Surrogate-model predictions

Formula & Case & Functional & Association energy (energy released on pairing) for Cl$_\text{N}$[2+] + Y$_\text{Ga}$[0] ⇌ (Cl$_\text{N}$-Y$_\text{Ga}$)[2+] [eV] \\
\hline
gallium nitride GaN & Y–Cl defect pair (YGa–ClN) & ML-predicted HSE06 & 0.13 \\